Estimated by a model fitted to DFT

crystal  method  remark  separation work [J/m²]
TaN(101̄0) [P6̄2m] on Li₃PO₄(100)  ML-predicted r2SCAN+rVV10  this method failed a lab check: work of separation  1.28
HfB₂(101̄1) on AcCl₃(101̄0)  ML-predicted r2SCAN+rVV10  this method failed a lab check: work of separation  0.53
P63/mmc WB2(0001) on Pnma SrTa2O6(100)  ML-predicted r2SCAN+rVV10  this method failed a lab check: work of separation  1.68
V₂C(111) on NbTe₄(100)  ML-predicted r2SCAN+rVV10  -  2.34